Estimated by a model fitted to DFT

formula & theory & remark & work of separation [J/m²] \\
\hline
L12 ThRh$_{3}$(111) deposited on orthorhombic RuSb$_{2}$(010) & ML-r2SCAN+rVV10 & this method failed a lab check: work of separation & 2.43 \\
L12 VRh$_{3}$(100) deposited on cubic SrHg(100) & ML-r2SCAN+rVV10 & - & 3.06 \\
monoclinic AlNbO$_{4}$(20$\bar{1}$) deposited on tetragonal BaO$_{2}$(001) & ML-r2SCAN+rVV10 & - & 0.61 \\
hexagonal Zn(10$\bar{1}$0) deposited on tetragonal Ta$_{5}$Si$_{3}$(211) & ML-r2SCAN+rVV10 & - & 3.12 \\